Formula, Functional, Result
cubic GaAs(110) on top of tetragonal Zr3GeO8(001), ML-r2SCAN+rVV10 with HSE06 band edges, valence band offset Ev(GaAs) − Ev(Zr3GeO8) 3.78 eV
"trigonal La2O3(0001) on top of α-Cr2O3(01-12), fit 2", ML-r2SCAN+rVV10 with HSE06 band edges, valence band offset Ev(La2O3) − Ev(Cr2O3) -0.45 eV
hexagonal MoTe2(0001) on top of zinc-blende BeTe(100), ML-r2SCAN+rVV10 with HSE06 band edges, valence band offset Ev(MoTe2) − Ev(BeTe) -0.53 eV
orthorhombic SrV2O6(100) on top of rhombohedral Bi2Te2Se(0001), ML-r2SCAN+rVV10 with HSE06 band edges, valence band offset Ev(SrV2O6) − Ev(Bi2Te2Se) -3.87 eV
TiO2(100) [P4_2/mnm] on top of tetragonal AuI(001), ML-r2SCAN+rVV10 with HSE06 band edges, valence band offset Ev(TiO2) − Ev(AuI) -2.68 eV
"hexagonal CdS(11-20) on top of orthorhombic InS(010), fit 2", ML-r2SCAN+rVV10 with HSE06 band edges, valence band offset Ev(CdS) − Ev(InS) -0.71 eV
monoclinic CuNbO3(021) on top of orthorhombic K2S3(010), ML-r2SCAN+rVV10 with HSE06 band edges, valence band offset Ev(CuNbO3) − Ev(K2S3) -0.47 eV
hexagonal BaNiO3(11-20) on top of SiC(100) [F-43m], ML-r2SCAN+rVV10 with HSE06 band edges, valence band offset Ev(BaNiO3) − Ev(SiC) -1.38 eV
cubic AlP(110) on top of orthorhombic GeF2(100), ML-r2SCAN+rVV10 with HSE06 band edges, valence band offset Ev(AlP) − Ev(GeF2) 1.28 eV
tetragonal CdSnAs2(110) on top of cubic HfO2(111), ML-r2SCAN+rVV10 with HSE06 band edges, valence band offset Ev(CdSnAs2) − Ev(HfO2) 2.99 eV
cubic InP(110) on top of half-Heusler NbFeSb(110), ML-r2SCAN+rVV10 with HSE06 band edges, valence band offset Ev(InP) − Ev(NbFeSb) -0.67 eV
"cubic CaO(100) on top of hexagonal WSe2(0001), fit 2", ML-r2SCAN+rVV10 with HSE06 band edges, valence band offset Ev(CaO) − Ev(WSe2) -0.40 eV